Estimates, from a fitted model

Columns: ML-estimated lattice parameter [Å]; ML-estimated enthalpy of formation [eV/atom]; ML-estimated Young's modulus [gigapascals]
La2TbBrO4 (P4/mmm) 3.971 -3.6 99
Cl₃Cu₃ErH₆O₆ (P3̄m1, #164) 6.96 -1.4 60
TmTaO₄ (thulium tantalate) (Fm3̄m, #225) 5.462 -3.6 202
B₆Ni₂₁W₂ (Fm3̄m, #225) 10.28 -0.22 261
La3PdIn11 (P4/mmm) 4.685 -0.53 76
PtCu5 (P6/mmm) 4.410 -0.10 153
CdFe₁₁Y (I4/mmm, #139) 8.70 -0.02 166
In0.51Sn0.49Te (Fm-3m) 6.77 -0.33 46.2
Lu₀.₄₉Dy₀.₅₁VO₄ (I4₁/amd, #141) 7.16 -3.2 141
InSb₃V₂ (P4̄m2, #115) 4.360 -0.18 102
HoAu0.98Ir0.02Sn (P63mc) 5.026 -0.8 116
Yb0.85Ce0.15B2Ru3 (P6/mmm) 5.983 -0.45 253
IrNiSm₄ (F4̄3m, #216) 11.21 -0.45 55
Si3Y (Pm-3m) 4.509 -0.37 108
BiCa₃KO₆ (R3̄c, #167) 8.44 -2.4 123
Ca₂EuN₂ (I4/mcm, #140) 4.797 -1.1 107